Within ML-r2SCAN meta-GGA, amorphous Sb79Sr21 oxide (remark: a learned potential made the glass) is found to have a formation energy E_f of -2.1 eV/atom. Within ML-r2SCAN meta-GGA, melt-quenched amorphous (GeO₂)₀.₅₁(TiO₂)₀.₃₆(SrO)₀.₁₃ (remark: a learned potential made the glass) is found to have a formation energy E_f of -2.6 eV/atom. amorphous Si67Sr28Sc5 oxide was studied in ML-r2SCAN meta-GGA (remark: a learned potential made the glass), where its formation energy E_f equals -3.1 eV/atom. melt-quenched amorphous (SrO)₀.₇₈₈(Sc₂O₃)₀.₂₁₂ was studied in ML-r2SCAN meta-GGA (remark: a learned potential made the glass), where its formation energy E_f equals -3.1 eV/atom. amorphous Sb10Se90 was studied in ML-r2SCAN+D3 (remark: a learned potential made the glass), where its formation energy E_f equals 0.1 eV/atom. Within ML-r2SCAN meta-GGA, melt-quenched amorphous (Al₂O₃)₀.₂₈₂(SiO₂)₀.₅₂₆(MgO)₀.₁₉₂ (remark: a learned potential made the glass) is found to have a formation energy E_f of -3.0 eV/atom. melt-quenched amorphous (SiO₂)₀.₅₃(Y₂O₃)₀.₂₀₅(MgO)₀.₁₅₇(TiO₂)₀.₁₀₈ was studied in ML-r2SCAN meta-GGA (remark: a learned potential made the glass), where its formation energy E_f equals -3.3 eV/atom. Within ML-r2SCAN+D3, melt-quenched amorphous Ga₉Ge₁₅Sb₁₀Te₃₃S₃₃ (remark: a learned potential made the glass) is found to have a formation energy E_f of -0.2 eV/atom. Within ML-r2SCAN meta-GGA, melt-quenched amorphous (SiO₂)₀.₈₈₃(Y₂O₃)₀.₁₁₇ (remark: a learned potential made the glass) is found to have a formation energy E_f of -3.1 eV/atom. Within ML-r2SCAN meta-GGA, melt-quenched amorphous (TiO₂)₀.₄₄₄(SrO)₀.₃₂₂(Ta₂O₅)₀.₁₁₁(SiO₂)₀.₁₂₂ (remark: a learned potential made the glass) is found to have a formation energy E_f of -3.1 eV/atom. melt-quenched amorphous Si₀.₆₁La₀.₃₄Y₀.₀₅O₁.₃₁₃N₀.₃₂₈ was studied in ML-r2SCAN meta-GGA (remark: a learned potential made the glass), where its formation energy E_f equals -2.9 eV/atom. amorphous Si64La23Dy13 oxynitride with 36% N was studied in ML-r2SCAN meta-GGA (remark: a learned potential made the glass), where its formation energy E_f equals -2.5 eV/atom. Within ML-r2SCAN+D3, amorphous Ge18Sb29Te43S10 (remark: a learned potential made the glass) is found to have a formation energy E_f of 0.0 eV/atom. melt-quenched amorphous (Al₂O₃)₀.₂₈₉(SiO₂)₀.₅₇₉(MgO)₀.₁₀₅(Sc₂O₃)₀.₀₂₆ was studied in ML-r2SCAN meta-GGA (remark: a learned potential made the glass), where its formation energy E_f equals -3.0 eV/atom. Within ML-r2SCAN meta-GGA, melt-quenched amorphous (SiO₂)₀.₅₆₆(Sc₂O₃)₀.₁₅₆(MgO)₀.₂₇₇ (remark: a learned potential made the glass) is found to have a formation energy E_f of -3.1 eV/atom. melt-quenched amorphous Ge₄₀Se₄₆S₁₄ was studied in ML-r2SCAN+D3 (remark: a learned potential made the glass), where its formation energy E_f equals -0.2 eV/atom. melt-quenched amorphous Si₂₀As₁₉Sb₁₄S₄₇ was studied in ML-r2SCAN+D3 (remark: a learned potential made the glass), where its formation energy E_f equals -0.4 eV/atom. Within ML-r2SCAN meta-GGA, melt-quenched amorphous (Al₂O₃)₀.₃₁₈(SiO₂)₀.₄₈₅(Sc₂O₃)₀.₁₉₇ (remark: a learned potential made the glass) is found to have a formation energy E_f of -3.2 eV/atom. Within ML-r2SCAN meta-GGA, melt-quenched amorphous Al₀.₆₄Si₀.₂₈Ti₀.₀₈O₁.₂₀₁N₀.₃₁₉ (remark: a learned potential made the glass) is found to have a formation energy E_f of -2.6 eV/atom. amorphous Ge33Ga16Te39Se12 was studied in ML-r2SCAN+D3 (remark: a learned potential made the glass), where its formation energy E_f equals -0.1 eV/atom. melt-quenched amorphous Ge₁₄Si₁₀Sb₂₃Se₅₃ was studied in ML-r2SCAN+D3 (remark: a learned potential made the glass), where its formation energy E_f equals -0.2 eV/atom. amorphous Ge27Si8Se65 was studied in ML-r2SCAN+D3 (remark: a learned potential made the glass), where its formation energy E_f equals -0.2 eV/atom. Within ML-r2SCAN+D3, amorphous Ge35S20Sb45 (remark: a learned potential made the glass) is found to have a formation energy E_f of 0.0 eV/atom. melt-quenched amorphous Ge₂₀As₁₀Te₃₉Se₃₁ was studied in ML-r2SCAN+D3 (remark: a learned potential made the glass), where its formation energy E_f equals 0.0 eV/atom. Within ML-r2SCAN+D3, melt-quenched amorphous Ge₁₁Si₁₇As₃₃Se₃₉ (remark: a learned potential made the glass) is found to have a formation energy E_f of -0.1 eV/atom. Within ML-r2SCAN+D3, amorphous Si24S76 (remark: a learned potential made the glass) is found to have a formation energy E_f of -0.5 eV/atom. Within ML-r2SCAN meta-GGA, melt-quenched amorphous (SiO₂)₀.₅₅₄(MgO)₀.₃₅₉(La₂O₃)₀.₀₇₁(Al₂O₃)₀.₀₁₆ (remark: a learned potential made the glass) is found to have a formation energy E_f of -3.1 eV/atom. Within ML-r2SCAN+D3, melt-quenched amorphous Ge₁₁Sb₆Se₈₃ (remark: a learned potential made the glass) is found to have a formation energy E_f of 0.0 eV/atom. Within ML-r2SCAN+D3, melt-quenched amorphous Ge₂₃Te₄₈S₂₉ (remark: a learned potential made the glass) is found to have a formation energy E_f of -0.1 eV/atom. amorphous Sb29Si15Ga20S36 was studied in ML-r2SCAN+D3 (remark: a learned potential made the glass), where its formation energy E_f equals -0.3 eV/atom. Within ML-r2SCAN meta-GGA, melt-quenched amorphous (Al₂O₃)₀.₄₄(Ta₂O₅)₀.₃₄(La₂O₃)₀.₂₂ (remark: a learned potential made the glass) is found to have a formation energy E_f of -3.2 eV/atom. Within ML-r2SCAN meta-GGA, amorphous As59Mg31Al10 oxide (remark: a learned potential made the glass) is found to have a formation energy E_f of -2.3 eV/atom.